Surrogate-model predictions

ML-estimated r²SCAN+rVV10 gives SrIn₂O₄(001) covered by TaP(101) (remark: this method failed a lab check: work of separation) a work of separation of 1.53 J/m².

ML-estimated r²SCAN+rVV10 predicts that a film of Sc(0001) on CaSnO₃(001) (remark: this method failed a lab check: a work of adhesion's change between two substrates) has a work of separation of 5.09 J/m².

ML-estimated r²SCAN+rVV10 gives R-3m Bi(01-12) on I41md NbAs(103) a work of separation of 0.99 J/m².

ML-estimated r²SCAN+rVV10 gives Fd-3m LaRh2(100) on F-43m ZnSe(110) (remark: this method failed a lab check: work of separation) a work of separation of 1.44 J/m².

ML-estimated r²SCAN+rVV10 gives Zr₂Ni(211) covered by Ti₂AlN(0001) a work of separation of 4.06 J/m².

ML-estimated r²SCAN+rVV10 gives Sr(001) on VSi-ended V3Si(001) (A15 structure) (remark: this method has passed no lab check, and failed one on pairs that react) a work of separation of 1.95 J/m².

ML-estimated r²SCAN+rVV10 predicts that PrHg(111) covered by WC(101̄0) has a work of separation of 2.97 J/m².

ML-estimated r²SCAN+rVV10 predicts that BAsO₄(100) covered by Ti(101̄0) (remark: this method failed a lab check: work of separation) has a work of separation of 4.08 J/m².

ML-estimated r²SCAN+rVV10 gives PtSb(101̄0) covered by Fe₂B(101) a work of separation of 2.13 J/m².

ML-estimated r²SCAN+rVV10 gives Pnma Mg2SiO4(100) on I4122 CdAs2(110) a work of separation of 0.97 J/m².

ML-estimated r²SCAN+rVV10 predicts that NiB(010) covered by TiSe(101̄0) has a work of separation of 1.49 J/m².

ML-estimated r²SCAN+rVV10 predicts that a film of Pb(111) on VC(001) (remark: this method has passed no lab check, and failed one on pairs that react) has a work of separation of 0.94 J/m².

ML-estimated r²SCAN+rVV10 predicts that MgO(100) covered by PbTe(100) has a work of separation of 0.38 J/m².

ML-estimated r²SCAN+rVV10 gives ThSe(100) covered by LiGa(110) a work of separation of 1.16 J/m².

ML-estimated r²SCAN+rVV10 predicts that Os(101̄0) covered by Co₂FeGa(100) has a work of separation of 5.45 J/m².

ML-estimated r²SCAN+rVV10 predicts that ZnGeAs₂(101) covered by ScAl₃(110) (remark: this method failed a lab check: work of separation) has a work of separation of 1.58 J/m².

ML-estimated r²SCAN+rVV10 gives cubic C(100) covered by Hf(101̄0) (remark: this method failed a lab check: work of separation) a work of separation of 5.06 J/m².

ML-estimated r²SCAN+rVV10 predicts that CaF₂(111) covered by YPd₃(111) (remark: this method failed a lab check: work of separation) has a work of separation of 0.72 J/m².

ML-estimated r²SCAN+rVV10 predicts that BaMoO₃(100) covered by ScPt₃(100) has a work of separation of 2.89 J/m².

ML-estimated r²SCAN+rVV10 predicts that Re(0001) on Nb2O5(111) (B-type pentoxide structure) (remark: this method failed a lab check: a work of adhesion's change between two substrates) has a work of separation of 1.61 J/m².

ML-estimated r²SCAN+rVV10 gives MgO(100) covered by NdCd(110) (remark: this method failed a lab check: work of separation) a work of separation of 0.73 J/m².

ML-estimated r²SCAN+rVV10 predicts that CaF₂(110) covered by LiI(100) has a work of separation of 0.62 J/m².

ML-estimated r²SCAN+rVV10 predicts that YbHg(110) covered by AlTi₄N₃(0001) has a work of separation of 2.87 J/m².

ML-estimated r²SCAN+rVV10 gives Pm-3m ScPt3(111) on Fd-3m ZrMo2(111) a work of separation of 4.99 J/m².

ML-estimated r²SCAN+rVV10 predicts that NaMgF₃(010) covered by ZnO(101̄0) has a work of separation of 0.97 J/m².

ML-estimated r²SCAN+rVV10 gives BaMoO₄(101) covered by Ni(110) (remark: this method failed a lab check: work of separation) a work of separation of 0.86 J/m².

ML-estimated r²SCAN+rVV10 predicts that AgLaOS(001) covered by MoN(101̄0) (remark: this method failed a lab check: work of separation) has a work of separation of 1.42 J/m².

ML-estimated r²SCAN+rVV10 predicts that Pt₂B(0001) covered by HfRu(100) has a work of separation of 5.13 J/m².

ML-estimated r²SCAN+rVV10 gives HfB₂(0001) covered by TiB₂(101̄1) a work of separation of 4.9 J/m².

ML-estimated r²SCAN+rVV10 predicts that Cu₁₅Si₄(110) covered by SrPd₂(110) has a work of separation of 2.95 J/m².

ML-estimated r²SCAN+rVV10 predicts that HfSe₃(001) covered by Ta₂N(101̄0) (remark: this method failed a lab check: work of separation) has a work of separation of 2 J/m².

ML-estimated r²SCAN+rVV10 gives AlSb(111)B covered by Ni₂In₃(101̄0) (remark: this method failed a lab check: work of separation) a work of separation of 1.77 J/m².